# Approximate values from a learned model for materials that may not exist

compound; symmetry; system; functional; remark; result
Ba4Si6H4Se5O9; R-3; neutral O vacancy, O-rich; ML-r²SCAN+rVV10; -; ΔEf 5.07 eV
(001)-oriented CsLuGeSe3 surface; P21/m; -; ML-r²SCAN+rVV10; -; ionization potential 3.14 eV
glassy 56TeO2-25PbO-11.3Al2O3-7.7Bi2O3 (mol%); -; -; ML-r²SCAN+rVV10; a learned potential made the glass; density 6.22 g/cm³
PtGe/Cd2SeTe(001) stack; -; -; ML-r2SCAN; -; energy per unit interface area 0.81 J/m2
bcc rhenium; -; dilute Ba impurity; ML-r2SCAN; -; solution energy relative to the elemental solute 6.47 eV
glassy Ge21As54Se25; -; -; ML-r²SCAN with HSE06's shift; "a learned potential made the glass; this method failed a lab check"; estimated Eg (Tauc) 0.92 eV
strontium orthogermanate; Fddd; O-site N; ML-r²SCAN with HSE06 band edges; further charges may be stable; acceptor ionization energy (0/−) 2.93 eV
Al15ZnSnP9S11; I41/amd; -; ML-HSE06; -; total (electronic + ionic) dielectric constant 10.8
ScF3(100) [Pm-3m]/SiO2(01-11) [P3221]; -; -; ML-r²SCAN+rVV10 with HSE06 band edges; -; VBM of ScF3 relative to SiO2 -2.10 eV
(11-22)-oriented Sc12Cu3Sn4S6O5 surface; P-6m2; -; ML-r2SCAN; -; γ_surf 0.96 J/m2
amorphous SiO2/HfO2 with an oxide layer of 50% Ga and 50% U; -; -; ML-r2SCAN; "a learned potential made the glass; this method failed a lab check; the HfO2 is largely crystalline"; Vth change -0.028 V
Sr6AgZn2; C2/m; -; ML-r2SCAN; -; bulk modulus B 17.4 GPa
ordered Hf0.5Ti0.5O2; Cmmm; O vacancy, in the growth that favours it most; ML-r²SCAN with HSE06 band edges; further charges may be stable; midgap formation energy -1.37 eV
amorphous P25Se75; -; -; ML-r²SCAN+rVV10; a learned potential made the glass; density 3.84 g/cm³
LiSc4MnW2S12; P63/mmc; -; ML-r2SCAN; -; optical dielectric constant 9.8
aluminium sulphide; C2/m; S vacancy, in the growth that favours it most; ML-r²SCAN+rVV10 with HSE06 band edges; further charges may be stable; midgap formation energy 0.93 eV
Zr2PdCu; Amm2; (010) surface; ML-r2SCAN; -; work function φ 3.91 eV
monolayer WSSe (Se side down) on Ir(111); -; -; ML-r²SCAN+rVV10; -; Wad (unrelaxed) 0.98 J/m2
ScZrO3F; R-3m; -; ML-r2SCAN; -; high-frequency dielectric constant ε∞ (r2SCAN) 4.26
Pb2SbI; R-3m; H interstitial; an ML model of the study of a defect (r²SCAN+rVV10, against HSE06's band edges); further charges may be stable; defect formation enthalpy at mid-gap EF under the growth conditions most favourable to the defect 1.46 eV
CrMn on amorphous Al2O3 with 7 O/nm² between them; -; -; ML-r2SCAN; "a learned potential made the glass; this method failed a lab check"; effective work function of the metal on the dielectric 5.20 eV
interface of SrZrO3 with K0.5Na0.5Ta0.5Nb0.5O3, pseudomorphic on SrZrO3(001); -; -; an ML model of a dielectric-dependent hybrid + spin-orbit coupling; this method failed a lab check; CBM of K0.5Na0.5Ta0.5Nb0.5O3 relative to SrZrO3 -2.13 eV
Ag2TaNbO6; R3; -; ML-r2SCAN; -; formation energy from the elements -2.14 eV atom⁻¹
TeLi2Sn4; Immm; (011) surface; ML-RPBE; -; RPBE adsorption energy of N 0.94 eV
AcBiCu2O2Se2; P4mm; Se vacancy, in the growth that favours it most; ML-r²SCAN with HSE06 band edges; further charges may be stable; midgap formation energy 1.68 eV
Rb2ZnZr2Se6; C2/m; -; ML-r²SCAN+rVV10; -; valence-band hole effective mass 0.64 mₑ
(10-17)-oriented NaIrS2 surface; R-3m; -; ML-r²SCAN+rVV10; -; γ_surf 0.93 J/m2
sodium trioxovanadate(V); P4mm; (001) face, from the bulk band edges; ML-HSE06; -; ionization potential 6.32 eV
stack with a mixed oxide of europium (75%) and tungsten (25%) between amorphous SiO2 and amorphous HfO2; -; -; ML-r2SCAN; "a learned potential made the glass; this method failed a lab check; the HfO2 is largely crystalline"; Vth change -0.328 V
Y(0001)/MnP-structured NiSi(011); -; -; ML-r²SCAN+rVV10; this method failed a lab check; work of separation (WoS) 3.55 J/m2
(010)-oriented BaSrTiSe4 surface; P21/m; from the bulk band edges; ML-r²SCAN+rVV10; -; ionization potential 5.99 eV
Co2NbAl; Fm-3m; -; ML-r2SCAN; -; modulus of rigidity (G) 114 GPa